Neural-network predictions for known or invented materials.

| Crystal | Symmetry | Functional | Result |
|---|---|---|---|
| Co2BaGeC | #109 | ML-r2SCAN meta-GGA | reflectance (633 nm) 46.8 % |
| Ga4KCs3Te2S6 | #129 | ML-r2SCAN meta-GGA | predicted least direct gap 2.12 eV |